Provenance: each value below was estimated by a machine-learned model emulating the named method, and none was calculated or measured. Some random noise has been added.

What does surrogate r2SCAN give for the relaxed work of separation (cost per unit area of detaching the film, with the impurity on the more favourable face) of Au(111) deposited over an amount of Cl equivalent to 0.90 ML on AlF3(01-12) (rhombohedral trifluoride structure) (remark: not checked against measurements)? 0.3 J/m².
Entry for the NiAl(110)/anti-rutile-type Ti2N(110) stack with N at an areal density of 12.7 nm^-2 between the layers (remark: not checked against measurements): surrogate r2SCAN relaxed work of separation (impurity left on the energetically preferred surface) = about 1.29 J/m².
The relaxed separation energy per unit area that surrogate r2SCAN+rVV10 assigns to Ag(111) in contact with Ta-ended TaB2(0001) (aluminium diboride structure) across an interface containing 10.4 atoms of B per square nanometre (remark: this method has passed no lab check, and failed one on pairs that react) is 3.35 J/m².
The short answer is that the surrogate r2SCAN+rVV10 relaxed work of separation (cost per unit area of detaching the film, with the impurity on the more favourable face) for Mo(110) bonded to PtSi(111) (MnP structure) with 0.67 ML of Cl in between (remark: this method has passed no lab check, and failed one on pairs that react) is 0.5 J/m2.
Applied to W(110) in contact with Si-ended 312 MAX-type Ti3SiC2(0001) across an interface containing Cl impurities at 8.6e14 cm⁻² (remark: not checked against measurements), surrogate r2SCAN gives the relaxed film-substrate work of separation as about 0.06 J/m².
For TiN(001) deposited over 5.5 atoms of F per square nanometre on Ru-ended RuSi(111) (caesium chloride structure) (remark: this method has passed no lab check, and failed one on pairs that react), surrogate r2SCAN+rVV10 gives the relaxed work of separation as 0.7 J/m2.
Entry for an interface holding 10.4 Ti atoms per square nanometre between Ag(111) and WB(112) (α-MoB structure) (remark: this method has passed no lab check, and failed one on pairs that react): surrogate r2SCAN+rVV10 relaxed separation energy per unit area = about 3.2 J/m2.
Evaluating the work of adhesion (energy per area to part the interface into relaxed surfaces, leaving the impurity where the energy is lower) for a film of Ir(001) on Ta2O5(110) (B-type pentoxide structure) with C at 0.90 monolayer coverage at the interface (remark: this method failed a lab check: a work of adhesion's change between two substrates) with surrogate r2SCAN+rVV10 gives 1.0 J/m2.
What does surrogate r2SCAN+rVV10 give for the relaxed separation work of the Ag(111)/Co2Si-type Ni2Si(210) interface with 12.9 N atoms per square nanometre (remark: this method has passed no lab check, and failed one on pairs that react)? 1.0 J/m2.
The work of separation after relaxation for an interface holding O at 0.42 monolayer coverage between Ta(110) and rock salt-type TiN(001) (remark: this method has passed no lab check, and failed one on pairs that react), according to surrogate r2SCAN+rVV10, is about 1.73 J/m2.
In the surrogate r2SCAN description of the Pd(001)/C-ended WC(0001) (tungsten carbide structure) interface with 9.1 atoms of B per square nanometre (remark: not checked against measurements), the relaxed work of separation is about 2.47 J/m2.
The surrogate r2SCAN result for the relaxed adhesion energy (work per area to split the interface, minimized over which surface keeps the impurity) of an overlayer of Cd(0001) on B-ended aluminium diboride-type ScB2(11-21) with 11.9 atoms/nm² of N at the buried interface (remark: not checked against measurements) is about 0.52 J/m².
With surrogate r2SCAN, the film-substrate work of separation (including relaxation, with the impurity remaining on the surface where it is more stable) for an interface holding H at a dose of 4.4e14 cm^-2 between Pd(001) and VB(101) (CrB structure) (remark: not checked against measurements) is about 3.26 J/m².
For Sr-ended SrVO3(001) (cubic perovskite structure) covered first with 8.0e14 atoms/cm² of F and then with W(110) (remark: this method has passed no lab check, and failed one on pairs that react), we find the surrogate r2SCAN+rVV10 interfacial work of separation to be 1.5 J/m².
For the relaxed separation work (lower of the values for leaving the impurity on the film or on the substrate) of a film of Ga(010) on rutile-type MgF2(110) with Ti at a dose of 1.3e15 cm^-2 at the interface (remark: this method failed a lab check: a work of adhesion's change between two substrates), surrogate r2SCAN+rVV10 yields about 0.9 J/m².
